According to ML-r²SCAN, triclinic CaLaCrHfO6 in P-1 (remark: without LO-TO splitting) has an ω<sub>max</sub>(Γ) of 757 cm-1.
According to ML-r²SCAN, orthorhombic Mg<sub>4</sub>Ni<sub>8</sub>O<sub>3</sub>F<sub>18</sub> in P2<sub>1</sub>2<sub>1</sub>2 (remark: without LO-TO splitting) has an ω<sub>max</sub>(Γ) of 629 cm-1.